Estimates, from a fitted model

Columns: ML-estimated fundamental band gap [eV]; ML-estimated highest Raman-active frequency [cm⁻¹]
K3Bi0.96As0.04 (P63/mmc, hexagonal) | 0.44, 133
Ga6O | 0.9, 461
Bi3GeKO7 | 3.1, 812
Cd3Hf2Rb2S8 | 2.7, 372
Lu0.2Dy0.8VO4 | 3.7, 895
Cs2Na0.98Ag0.02BiCl6 | 3.2, 265
Ni3HgO4 | 1.9, 579
Cd3P3Sm | 0.9, 293
AlAs0.95P0.05 | 2.2, 398
HfCl3.95Br0.05 | 5.0, 389
InSi | 0.57, 330
Sr2PtSn0.32O7.68H8 | 3.2, 2925
LaMoN3 (R3c, rhombohedral) | 1.1, 840
CoFeMo3O8 | 1.1, 787
K0.01Na0.49GePb1.75S4 | 2.1, 422
Nb0.06Sb1.94SeSI2 | 1.6, 291
Au2EuSe2 | 1.4, 177
K3O11Ta2Te | 3.7, 910
Ag2HgS4Sn | 1.4, 351
Sr2YNb0.5P0.5O6 | 4.1, 949
Ag2Cu3DySe4 | 0.9, 221
AgK2NbSe4 | 2.2, 308
OSSi | 5.6, 997
Cd2O2Sr | 1.8, 422
NaBiSe1.94S0.06 (C2/c, monoclinic) | 0.63, 187
Sn3SbPb4Se9Cl7 | 1.8, 282
Mn0.13TePb0.87 | 0.43, 68.1
AsCeH2S2 | 1.7, 1538
double perovskite Ba2LuNbO6 | 3.8, 812
Te0.2O0.8 | 2.9, 941
As2Ba3 (C2/m, monoclinic) | 0.8, 166
Cd3.6Mn0.4As2Br3 | 1.9, 237